Approximate values: calculated results with some random noise added.

Here the pair binding energy (neutral defects, positive if bound) for a pair made of Ti replacing Hf and Sn replacing Hf in monoclinic HfO2 (No. 14) is given by approximate hybrid DFT (HSE06) as about -0.09 eV.
The short answer is that the approximate hybrid DFT (HSE06) pair binding energy (neutral defects, positive if bound) for a pair made of a H interstitial and S replacing P in zinc-blende GaP is 2.0 eV.
The approximate hybrid DFT (HSE06) pair binding energy (neutral defects, positive if bound) for Cu on Ga's site next to interstitial H in zinc-blende GaAs (F-43m) is about 2.8 eV.
Checked the approximate hybrid DFT (HSE06) pair binding energy (neutral defects, positive if bound) for a pair made of Mg replacing Al and F replacing O in theta-Al2O3 and got 6.8 eV.
